Surrogate-model predictions

Crystal, Method, Remark, Ideal work of separation [J m⁻²]
F-43m ZnS(110) on Pmc21 AlInN2(100) [wurtzite (11-20)], ML-r²SCAN+rVV10, -, 0.67
Sb2Se3 (101) deposited on NaInSe2 (10-14), ML-r²SCAN+rVV10, -, 0.29
Ta3B2 (100) deposited on Al (100), ML-r²SCAN+rVV10, -, 4.09
CrB4 (100) deposited on Ca3WO6 (001), ML-r²SCAN+rVV10, this method failed a lab check: work of separation, 2.57
Ir(001) on ZrSi2(001) (C49 structure), ML-r²SCAN+rVV10, "this method has passed no lab check, and failed one on pairs that react", 4.87
I4/mcm Ta2Si(112) on P4/mmm NbIr(100), ML-r²SCAN+rVV10, -, 5.24
Cu (111) deposited on ScB2 (11-20), ML-r²SCAN+rVV10, -, 3.51
Pnma MoGe2(100) on P-62m CaAgAs(10-10), ML-r²SCAN+rVV10, this method failed a lab check: work of separation, 1.9